Estimates, from a fitted model

For each compound: ML-estimated volume per atom [Å³]; ML-estimated highest phonon frequency ω_max [cm-1]; ML-estimated formation enthalpy [eV/atom]; ML-estimated Young's modulus [GPa]
Cu$_{19}$Mo 12.01 268 0.07 143
Ce$_2$Al$_9$Ir$_3$ 17.34 409 -0.81 181
P2$_1$3 CoSi$_{0.48}$Ge$_{0.52}$ 11.60 399 -0.35 240
Ti$_2$CSe 13.44 593 -1.21 264
Cs$_4$O$_{13}$Ru$_6$ 16.99 749 -1.37 61
Hf2Cr4Ge5 14.94 300 -0.38 196
La4SiTe2Se 30.9 242 -1.69 79
Zr6Ga0.69Fe22.31 13.87 321 -0.21 186